1. film of Nb(110) on anti-CdI2-structured Nb2C(0001): ML-r2SCAN+rVV10 (remark: this method failed a lab check) W_sep 5.06 J/m^2
2. film of Sb(0001) on cuprite-structured Cu2O(111): ML-r2SCAN+rVV10 (remark: this method failed a lab check) W_sep 0.77 J/m^2
3. film of Cu(111) on berlinite-structured GaPO4(01−12): ML-r2SCAN+rVV10 (remark: this method failed a lab check) W_sep 0.87 J/m^2
4. La(111) on Hf-ended HfB2(0001) (aluminium diboride structure): ML-r2SCAN+rVV10 (remark: this method failed a lab check) W_sep 2.82 J/m^2